# Learned estimates of DFT results for known or invented materials

Calculations on Cd2UMoO6 (I4/mmm) with ML-r2SCAN yield an energy separation to the next valence band of the same spin of 0.126 eV.